# Surrogate-model predictions (not first-principles results)

When Co4MnBiO6 (C2) is calculated with ML-r2SCAN+U shifted to the HSE06 gap, the onset of direct absorption at 10 per μm is 2.27 eV. We ran ML-r2SCAN+rVV10 on VB3H10C14O3F2 (P21/m) and found that its hole density of states mass is 6.1 m_e. When LuRbGeS3 (P21/m) is calculated with ML-r2SCAN and r2SCAN+rVV10, the electronic polarisability is 23.1 Å³ per formula unit. We ran ML-r²SCAN on the Ba-Rh-Zn-Al compound BaRhZnAl (R3m) and found that its bulk over shear modulus is 2.98.